Crystal	Space group	Case	Theory	Remark	Result
trigonal O6 Sn2 Zr1	No. 162	hydrogen in an interstitial position	an ML model of the study of a defect (r²SCAN, against HSE06's band edges)	further charges may be stable	defect's formation energy in mid-gap, under the growth that favours it -0.08 eV
rhombohedral Al1 As1 Ga1 P1	No. 160	magnesium on the aluminum site	an ML model of the study of a defect (r²SCAN, against HSE06's band edges)	further charges may be stable	defect's formation energy in mid-gap, under the growth that favours it 0.51 eV
rhombohedral aluminum monosulfide (AlS)	No. 160	hydrogen in an interstitial position	an ML model of the study of a defect (r²SCAN+rVV10, against HSE06's band edges)	further charges may be stable	defect's formation energy in mid-gap, under the growth that favours it 1.53 eV
MgZn2Se3	Cc	interstitial Au, in the growth that favours it most	ML-r²SCAN with HSE06 band edges	further charges may be stable	formation energy with Fermi level in mid gap 1.74 eV
BiMo2O7(O3)	P21/m	interstitial H, in the growth that favours it most	ML-r²SCAN with HSE06 band edges	further charges may be stable	formation energy with Fermi level in mid gap 0.05 eV
monoclinic Al2 Ga1 N3	No. 8	nitrogen monovacancy, in the growth regime where the defect forms most readily	ML-r²SCAN with HSE06 band edges	further charges may be stable	formation energy with Fermi level in mid gap 2.03 eV
monoclinic Ba2 Ir1 O6 Pb1	No. 12	lithium on the lead site, in the growth regime where the defect forms most readily	ML-r²SCAN with HSE06 band edges	further charges may be stable	formation energy with Fermi level in mid gap 0.43 eV
trigonal Al1 P1 Si1	No. 156	ruthenium on the phosphorus site, in the growth regime where the defect forms most readily	ML-r²SCAN with HSE06 band edges	further charges may be stable	formation energy with Fermi level in mid gap 2.94 eV
orthorhombic Al2 Ba3 F12	No. 58	antimony on the fluorine site, in the growth regime where the defect forms most readily	ML-r²SCAN with HSE06 band edges	further charges may be stable	formation energy with Fermi level in mid gap 3.22 eV
low-temperature Ru2Ge3	-	nickel on the germanium site, in the growth regime where the defect forms most readily	ML-r²SCAN with HSE06 band edges	further charges may be stable	formation energy with Fermi level in mid gap 1.30 eV
rhombohedral Er1 N2 Sc1	No. 166	scandium monovacancy	an ML model of the study of a defect (r²SCAN, against HSE06's band edges)	further charges may be stable	defect's formation energy in mid-gap, under the growth that favours it 6.21 eV
monoclinic Ca1 O10 S3	No. 14	vanadium on the calcium site	an ML model of the study of a defect (r²SCAN+rVV10, against HSE06's band edges)	further charges may be stable	defect's formation energy in mid-gap, under the growth that favours it 0.97 eV
mazorite (barium phosphate)	-	arsenic on the oxygen site, in the growth regime where the defect forms most readily	ML-r²SCAN with HSE06 band edges	further charges may be stable	formation energy with Fermi level in mid gap 3.34 eV
orthorhombic Ca1 S4 Sc2	No. 62	interstitial sulfur, in the growth regime where the defect forms most readily	ML-r²SCAN with HSE06 band edges	further charges may be stable	formation energy with Fermi level in mid gap 1.40 eV
orthorhombic silicon diselenide (SiSe2)	No. 72	bromine on the selenium site, in the growth regime where the defect forms most readily	ML-r²SCAN+rVV10 with HSE06 band edges	further charges may be stable	formation energy with Fermi level in mid gap 1.45 eV
hexagonal Ca3 Ga1 Na3 P4	No. 186	magnesium on the sodium site	an ML model of the study of a defect (r²SCAN, against HSE06's band edges)	further charges may be stable	defect's formation energy in mid-gap, under the growth that favours it 0.62 eV
monoclinic C12H16N2	No. 14	interstitial hydrogen, in the growth regime where the defect forms most readily	ML-r²SCAN+rVV10 with HSE06 band edges	further charges may be stable	formation energy with Fermi level in mid gap 1.55 eV
tetragonal Hf1 O8 Zr3	No. 121	iodine on the oxygen site, in the growth regime where the defect forms most readily	ML-r²SCAN with HSE06 band edges	further charges may be stable	formation energy with Fermi level in mid gap 2.99 eV
orthorhombic Ba2 Mg1 Sb2	No. 72	antimony monovacancy, in the growth regime where the defect forms most readily	ML-r²SCAN+rVV10 with HSE06 band edges	further charges may be stable	formation energy with Fermi level in mid gap 0.97 eV
BaHfF6	R-3	Ta on Hf's site, in the growth that favours it most	ML-r²SCAN with HSE06 band edges	further charges may be stable	formation energy with Fermi level in mid gap -1.18 eV
B2AsP	I-42d	As on P's site, in the growth that favours it most	ML-r²SCAN+rVV10 with HSE06 band edges	further charges may be stable	formation energy with Fermi level in mid gap 0.33 eV
orthorhombic K1 O8 Sc3	No. 63	interstitial potassium, in the growth regime where the defect forms most readily	ML-r²SCAN with HSE06 band edges	further charges may be stable	formation energy with Fermi level in mid gap 2.48 eV
orthorhombic As4 Ba2 Sr1	No. 43	nickel in an interstitial position, in the growth regime where the defect forms most readily	ML-r²SCAN+rVV10 with HSE06 band edges	further charges may be stable	formation energy with Fermi level in mid gap 1.36 eV
tetragonal O9 Sr1 V4	No. 85	oxygen monovacancy, in the growth regime where the defect forms most readily	ML-r²SCAN with HSE06 band edges	further charges may be stable	formation energy with Fermi level in mid gap 1.67 eV